All values below are estimates from a machine-learned model of what the named method would give, not calculations or measurements. Some random noise has been added.

For interstitial Cu next to interstitial vanadium in zinc-blende InP (F-43m), the ML-estimated HSE06 binding energy (positive if they attract) (between neutral defects) is 0.5 eV.
Question: For Ga at a site normally held by Ge at the Gd₃Si₅/Ge(110) interface (remark: an idealized interface), what is the segregation energy (dopant energy at the best interface site minus that inside the semiconductor) in ML-estimated r2SCAN? Answer: -0.9 eV.
Method: ML-estimated r2SCAN; property: dopant segregation energy (positive if the dopant prefers the semiconductor interior to every interface site); structure: S occupying one Si site where Pt₂Ga₃ meets Si(111) (remark: an idealized interface); value: -1.3 eV.
Our ML-estimated r2SCAN estimate of the interfacial work of separation (both surfaces relaxed, impurity retained by the one that binds it more strongly) for rutile-structured ZnF₂(100) covered first with S impurities at 5.5e14 cm⁻² and then with Ti(0001) (remark: not checked against measurements) is 1.7 J/m2.
The segregation energy (minimum dopant energy over interface sites minus its energy within the semiconductor) obtained with ML-estimated r2SCAN for the Bi_Si substitutional defect at the Si(001) face beneath a layer of Sc (remark: an idealized interface) is -1.28 eV.
At the ML-estimated r2SCAN level, the segregation energy (minimum dopant energy over interface sites minus its energy within the semiconductor) for the As-on-Si substitution at the plane of contact between CaSi (CrB type) and Si(110) (remark: an idealized interface) is -1.0 eV.
Note on Ir(001) deposited over 0.55 ML of S on rock salt-structured VN(110) (remark: this method has passed no lab check, and failed one on pairs that react): relaxed interfacial work of separation with ML-estimated r2SCAN+rVV10 is 1.8 J/m2.
With the ML-estimated r2SCAN+rVV10 functional, the relaxed work of separation (cost per unit area of detaching the film, with the impurity on the more favourable face) for Sn(100) on Fe2P-structured Pd₂Si(101̄1) with C at a coverage of 1.00 ML where the two meet (remark: this method has passed no lab check, and failed one on pairs that react) works out to 1.0 J/m2.
[ML-estimated HSE06] The complex binding energy (neutral pair from neutral constituents, isolated defects minus complex) for the V_N-Re_B associate in h-boron nitride is 3.58 eV.
Within the ML-estimated HSE06 approximation, the complex binding energy for neutral pair from neutral constituents (energy released on pairing) for a nearest-neighbor Nb_Si–Mn_i pair in zincblende Si0.5Ge0.5 (chemically ordered alloy) takes the value 1.31 eV.
Modelling the interface between Ag(111) and GeO₂(101) (rutile type) containing an amount of Zr equivalent to 0.67 ML (remark: not checked against measurements) with ML-estimated r2SCAN, one finds that the work of separation (relaxed, with the impurity staying on whichever surface gives the lower energy) is 1.6 J/m2.
The table lists the ML-estimated HSE06 binding energy of the complex (neutral defects, isolated defects minus complex) for Al on Ge's site next to B on Ge's site in diamond-cubic Ge (Fd-3m) as 0.3 eV.
ML-estimated r2SCAN predicts the dopant segregation energy (positive if the dopant prefers the semiconductor interior to every interface site) for a single Al atom replacing Si at an interface site in the Y₃Si₅/SiGe(001) stack (remark: an idealized interface) to be -1.2 eV.
The binding energy (positive if they attract) (between neutral defects) for Bi on O's site next to interstitial Mo in ceria (CeO2) (Fm-3m), according to ML-estimated HSE06, is about 1.5 eV.
What does ML-estimated r2SCAN+rVV10 give for the relaxed work of separation of the interface between Os(0001) and Co2Si-structured Ni₂Si(210) containing a sheet density of 1.0e15 O atoms per cm² (remark: this method has passed no lab check, and failed one on pairs that react)? 1.25 J/m2.
The value we adopt for the ML-estimated r2SCAN+rVV10 interfacial work of separation (both surfaces relaxed, impurity retained by the one that binds it more strongly) of B-ended aluminium diboride-structured NbB₂(0001) covered first with N impurities at 1.0e15 cm⁻² and then with Ru(0001) (remark: this method has passed no lab check, and failed one on pairs that react) is 2.69 J/m2.
For an interface between VIr (relaxed from COD 2310206) and Si(111) containing one Ni atom in an interstitial position (remark: an idealized interface), the interfacial segregation energy at the ML-estimated r2SCAN level of theory is -0.9 eV.
In the ML-estimated HSE06 description of the Na$_{\mathrm{Zn}}$–Re$_{\mathrm{Zn}}$ pair in B4 ZnO, the binding energy (positive if they attract) (between neutral defects) is 3.61 eV.
